formula, symmetry, system, functional, remark, result
LiTaN₂, R3̄m, "point defect V_N⁰, at the N-rich extreme", ML-DFT-r2SCAN, -, formation energy 3.23 eV
"amorphous hafnium aluminum oxynitride (Al/(Hf+Al) = 0.37, N/(N+O) = 0.49)", -, -, ML-r2SCAN+rVV10, a learned potential made the glass, formation energy E_f -2.54 eV/atom
Na₄Li₂BeZn₂Ge₃S₁₂, Pc, point defect F_S, "an ML model of the study of a defect (r2SCAN+rVV10, against HSE06's band edges)", further charges may be stable, ΔE_f of the defect at midgap under optimal growth conditions for its formation 1.53 eV
ordered Na₀.₇₅Li₀.₂₅Ge, Pnma, (001) facet, ML-DFT-r2SCAN, -, ionization energy 3.03 eV
amorphous Sb42As58, -, -, ML-r2SCAN+rVV10, a learned potential made the glass, tensile modulus 32.2 GPa
Ba₄Sr₃Ga₃Cu₂Ir₃, Pmmm, -, ML-r2SCAN+rVV10, -, formation enthalpy -0.33 eV/atom
Pa₃In₂N₇, P2₁, -, ML-r2SCANh, -, static relative permittivity 32.2
Ge₁₂H₇CeN₂O₇, Cc, -, ML-r2SCAN+rVV10, -, electron band mass 3.0 m_e
single-layer germanium monosulfide contacted by antimony(011̄2), -, -, ML-r2SCAN+rVV10, -, energy per unit area to separate the interface into unrelaxed slabs 0.40 J m⁻²
TiNi on H-terminated diamond(001), -, -, ML-r2SCAN with HSE06 band edges, this method failed a lab check, n-type Schottky barrier height 4.55 eV
Hf₂TaC, C2/m, (101) facet, ML-DFT-r2SCAN, -, vacuum work function 3.91 eV
Zr5Ti5Ge6, Amm2, -, ML-DFT-PBEsol, -, intrinsic resistivity at 300 K 61 micro-ohm cm